{"formula": "RbCu₂VS₄", "sg": "Ama2, orthorhombic", "case": "Tb atom occupying a Cu lattice site", "xc": "ML-DD-RSH-CAM", "remark": "further charges may be stable; 4f levels left out", "transition level above valence band (+1/0) [eV]": 1.79}
{"formula": "ordered Ba₀.₅Ca₀.₅O", "sg": "Pnma", "case": "O self-interstitial (Oᵢ)", "xc": "ML-HSE06", "remark": "further charges may be stable", "transition level above valence band (+1/0) [eV]": 0.25}
{"formula": "Bi₂₅GaO₃₉", "sg": "P1", "case": "Si atom occupying a Ga lattice site (Si_Ga)", "xc": "ML-r2SCAN with HSE06 band edges", "remark": "further charges may be stable", "transition level above valence band (+1/0) [eV]": 3.27}
{"formula": "Ge(SeO₃)₂", "sg": "P2₁/c", "case": "N atom occupying an O lattice site (N_O)", "xc": "ML-r2SCAN with HSE06 band edges", "remark": "further charges may be stable", "transition level above valence band (+1/0) [eV]": 1.34}
{"formula": "BiAs₃O₉", "sg": "P3̄m1", "case": "S atom occupying an As lattice site (S_As)", "xc": "ML-r2SCAN with HSE06 band edges", "remark": "further charges may be stable", "transition level above valence band (+1/0) [eV]": 3.12}
{"formula": "RaRh₂Ge₄Se₆", "sg": "Pbca", "case": "Rh vacancy (V_Rh)", "xc": "ML-r2SCAN with HSE06 band edges", "remark": "further charges may be stable", "transition level above valence band (+1/0) [eV]": 0.60}
{"formula": "Ca2Pt3O8", "sg": "R-3m", "case": "N on O's site", "xc": "ML-r2SCAN with HSE06 band edges", "remark": "further charges may be stable", "transition level above valence band (+1/0) [eV]": 0.03}
{"formula": "Sc2(CN2)3", "sg": "R-3c", "case": "interstitial Li", "xc": "ML-HSE06", "remark": "further charges may be stable", "transition level above valence band (+1/0) [eV]": 4.11}
{"formula": "tetragonal dimagnesium titanate", "case": "Cl atom occupying an O lattice site (Cl_O)", "xc": "ML-HSE06", "remark": "further charges may be stable", "transition level above valence band (+1/0) [eV]": 4.11}
{"formula": "GeS₂ (germanium disulphide)", "sg": "I4̄2d", "case": "Bi atom occupying a Ge lattice site (Bi_Ge)", "xc": "ML-HSE06", "remark": "further charges may be stable", "transition level above valence band (+1/0) [eV]": 1.35}
{"formula": "ScAlSe3", "sg": "R3m", "case": "As on Se's site", "xc": "ML-r2SCAN with HSE06 band edges", "remark": "further charges may be stable", "transition level above valence band (+1/0) [eV]": 0.22}
{"formula": "CdZn₂S₃", "sg": "Cc", "case": "Al atom occupying a Zn lattice site (Al_Zn)", "xc": "ML-r2SCAN with HSE06 band edges", "remark": "further charges may be stable", "transition level above valence band (+1/0) [eV]": 2.79}
{"formula": "CaGeN2", "sg": "P21/c", "case": "interstitial Ge", "xc": "ML-DD-RSH-CAM", "remark": "further charges may be stable", "transition level above valence band (+1/0) [eV]": 2.92}
{"formula": "Rb2Sr6Zn4Cu5As9", "sg": "P-3m1", "case": "As vacancy", "xc": "ML-r2SCAN with HSE06 band edges", "remark": "further charges may be stable", "transition level above valence band (+1/0) [eV]": 0.50}
{"formula": "Ba8Bi4Zr3O24", "sg": "I4/mmm", "case": "Se on O's site", "xc": "ML-r2SCAN with HSE06 band edges", "remark": "further charges may be stable", "transition level above valence band (+1/0) [eV]": 1.89}
{"formula": "Nd₂WO₆ (neodymium oxytungstate)", "sg": "P2₁2₁2₁", "case": "Nd self-interstitial (Ndᵢ)", "xc": "ML-r2SCAN with HSE06 band edges", "remark": "further charges may be stable; 4f levels left out", "transition level above valence band (+1/0) [eV]": 4.05}